Q: What does ML-G0W0 with spin-orbit coupling give for Na2ThSe3 [C2/m]?
A: The estimated band gap is 3.77 eV.

Task: estimate the ML-r²SCAN result for Cs2YReN4 [Pmn21].
Answer: mean lattice thermal conductivity with one isotope of each element at 300 K by the Boltzmann equation in r2SCAN 1.30 W/(m K)

Task: estimate the ML model of a dielectric-dependent hybrid with spin–orbit coupling result for the SrSn0.75Ti0.25O3–NaNb0.75Sb0.25O3 heterointerface (substrate: BaSn0.75Ge0.25O3(001)) (remark: this method failed a lab check).
Answer: hole barrier from the first layer into the second -0.33 eV

Task: estimate the ML-HSE result for Y2GeTe2S2 [Pc, No. 7].
Answer: estimated band gap 1.10 eV

Task: estimate the ML-r2SCAN+U result for NaCoP2O7 [P-42m].
Answer: hole mass 4.8 m_e

Q: What does ML-r²SCAN give for a-Si7C3 (density 2.364 g/cm³) (remark: a learned potential made the glass)?
A: The static dielectric constant is 16.6.

Task: estimate the ML-r2SCAN with HSE06 band edges result for a Tb-on-Ti substitution in Li2Ti6O13 (lithium titanium oxide) [C2/m, monoclinic] (in the growth limit that most favours this defect) (remark: further charges may be stable).
Answer: formation energy with Fermi level in mid gap 1.86 eV

Q: What does ML-r²SCAN give for Be5Au on Si(111), with segregated Ge?
A: The interface energy is 0.77 J/m².

Task: estimate the ML-r²SCAN result for Ni16CuSn3GePTeSe [Imm2, No. 44].
Answer: estimated band gap 0.00 eV

Q: What does ML-r2SCAN+rVV10 give for Sr3SP4 [Pnma, No. 62]?
A: The hole mass is 0.85 m_e.

Task: estimate the ML-r2SCAN+rVV10 result for P4/nmm LiOH(001) on Pnma NiSi(011) (remark: this method failed a lab check).
Answer: work of separation 0.60 J/m²

Q: What does ML-r2SCAN+rVV10 with HSE06 band edges give for hexagonal SrAg5(10-10) on a wurtzite-derived Zn2PN3(100) substrate (remark: this method failed a lab check)?
A: The electron barrier is 2.20 eV.